Within ML-r²SCAN, Sr₄Cu₃Si₅ (strontium copper silicide) (space group P-6m2, hexagonal) is found to have an interband ε_2 at 5 eV of 6.58. Within ML-r²SCAN, Ca₂Ag₆Al₉ intermetallic (space group P6/mmm, hexagonal) is found to have an interband ε_2 at 5 eV of 3.87. Within ML-r²SCAN, GaAg₃Al₄ intermetallic (space group Immm, orthorhombic) is found to have an interband ε_2 at 5 eV of 2.90. Within ML-r²SCAN, YbIrP (ytterbium iridium phosphide) (space group P-6m2, hexagonal) is found to have an interband ε_2 at 5 eV of 6.25. TiNb₄Fe₅ intermetallic (space group P4/mmm, tetragonal) was studied in ML-r²SCAN, where its interband ε_2 at 5 eV equals 13.0. Within ML-r²SCAN, TbAl₅ intermetallic (space group I4/mcm, tetragonal) is found to have an interband ε_2 at 5 eV of 5.50. Fe₇Co₄ intermetallic (space group Pnnm, orthorhombic) was studied in ML-r²SCAN, where its interband ε_2 at 5 eV equals 5.14. Sn₂Pd₂RuRh intermetallic (space group Cmcm, orthorhombic) was studied in ML-r²SCAN, where its interband ε_2 at 5 eV equals 8.42. Within ML-r2SCAN+rVV10, Cu₃Se₂S (space group Cmcm, orthorhombic) is found to have an interband ε_2 at 5 eV of 7.61. Within ML-r²SCAN, Zn₂₄In₃Pd₄Au₈ intermetallic (space group P2₁/m, monoclinic) is found to have an interband ε_2 at 5 eV of 4.25. NiGa₂Pt₆ intermetallic (space group Immm, orthorhombic) was studied in ML-r²SCAN, where its interband ε_2 at 5 eV equals 6.52. CeCu₂Si₂ (cerium copper silicide) (space group Cm, monoclinic) was studied in ML-r²SCAN, where its interband ε_2 at 5 eV equals 10.4.